## Be$_{2}$PoTe [R3m]
ML-r2SCAN and r2SCAN+rVV10 results
static dielectric constant ε$_{0}$: 9.0

## C$_{6}$H$_{11}$N$_{2}$O$_{4}$P [C222$_{1}$]
ML-r2SCAN and r2SCAN+rVV10 results
static dielectric constant ε$_{0}$: 3.80

## BiTcO$_{4}$ [P2$_{1}$/c]
ML-r2SCAN+U, with PBEsol+U's ε∞ results
static dielectric constant ε$_{0}$: 49.4

## Si(SO$_{4}$)$_{2}$ [R$\bar{3}$]
ML-r²SCAN results
static dielectric constant ε$_{0}$: 5.42

## RbSb(PO4)2 [P-3]
ML-r²SCAN results
static dielectric constant ε$_{0}$: 6.54

## LiBiO2 [P21/c]
ML-r2SCAN+U and HSE06 results
static dielectric constant ε$_{0}$: 16.7

## Ba$_{2}$UPuO$_{6}$ [I4/m]
ML-r2SCAN+U and HSE06 results
static dielectric constant ε$_{0}$: 23.3

## Ba$_{11}$As$_{4}$Se$_{5}$ [P$\bar{1}$]
ML-r2SCANh results
static dielectric constant ε$_{0}$: 16.7

## ordered Ca$_{0.5}$Sr$_{0.5}$Te [R$\bar{3}$m]
ML-r2SCAN and r2SCAN+rVV10 results
static dielectric constant ε$_{0}$: 10.8

## LiBa$_{2}$ReO$_{6}$ [Fm$\bar{3}$m]
ML-r²SCAN results
static dielectric constant ε$_{0}$: 25.5

## Zr2Ni6Sn6O23 [Immm]
ML-r²SCAN results
static dielectric constant ε$_{0}$: 16.6

## Pb$_{2}$Te$_{3}$ [C2/c]
ML-r2SCAN and r2SCAN+rVV10 results
static dielectric constant ε$_{0}$: 83